Machine-learning estimates for possibly hypothetical materials (not simulated directly).

We ran ML-r²SCAN on a (203̄)-oriented monoclinic Zn₃Nd₂S₂O₇ surface in P2/m, monoclinic (from the bulk band edges) (remark: 4f levels left out) and found that its ionisation energy is 5.42 eV. We ran ML-PBEsol+SOC on orthorhombic RuCo₂W in Cmcm, orthorhombic and found that its intrinsic resistivity at 300 K is 31.7 μΩ·cm.